Estimated by a model fitted to DFT

Calculations on the Se_P-Fe_i pair in zinc-blende InP with ML-predicted HSE06 yield a Fermi-level-dependent binding energy at the conduction band's bottom of 0.05 eV. With ML-HSE06, we obtain for a complex of Ca substituting for Si and a Ge_Si substitution in α-quartz SiO2 in P3221 (remark: shallow levels aren't counted) a transition level for -1/-2 relative to the VBM of 3.2 eV. With ML-predicted HSE06, we obtain for substitutional Cl on the O site as a nearest neighbour of Mg at a site normally held by Ti in tetragonal SrTiO3 a binding energy of the complex formed via Cl_O(+1) + Mg_Ti(-2) → Cl_O–Mg_Ti(-1) of 0.26 eV. With surrogate HSE06, we obtain for the Be_Al-Mo_Al complex in B3 AlAs a binding energy (positive if they attract) (between neutral defects) of 1.61 eV. Calculations on a Cu atom at an interstitial site beside a V_S vacancy in sphalerite (ZnS) with ML-predicted HSE06 yield a neutral binding energy of 1.71 eV. With surrogate HSE06, we obtain for C replacing an O atom beside As replacing an Al atom in α-Al2O3 (remark: shallow levels aren't counted) a ε(+5/+4) − E_V of 0.88 eV. Calculations on the Be_Hf-Te_O complex in Hf0.5Zr0.5O2 in hafnia's polar orthorhombic form, with Hf and Zr in alternate (001) planes with ML-predicted HSE06 (remark: shallow levels aren't counted) yield a transition level above valence band (0/-2) of 2.66 eV. With ML-HSE06, we obtain for As on Ge's site next to C on Si's site in zinc-blende SiGe (an ordered alloy) a fixed-charge binding energy for As_Ge(+1) + C_Si(0) + 2 e⁻ → As_Ge–C_Si(-1) of 0.19 eV. Calculations on W incorporated on the In sublattice paired with the vanadium interstitial in InGaZnO4 (IGZO) in P2/m, monoclinic (modeled as an ordered alloy) with ML-HSE yield a pair binding energy (positive if bound) for W(In)• + vanadium(i)• -> (W(In)–vanadium(i))•• of 0.49 eV. With estimated HSE06, we obtain for In on Ge's site next to interstitial Ni in diamond-cubic Ge (remark: shallow levels aren't counted) a E(0/-1) − E_VBM of 0.31 eV. Calculations on O on N's site next to Sb on Ga's site in wurtzite GaN in P63mc with ML-HSE06 yield an equilibrium binding energy at mid-gap of -1.44 eV. With ML-predicted HSE06 hybrid DFT, we obtain for a complex of an interstitial vanadium atom and an interstitial sodium atom in Si a binding energy (positive if they attract) (Na_i(+1) + vanadium_i(0) + e⁻ → Na_i–vanadium_i(0)) of 0.57 eV.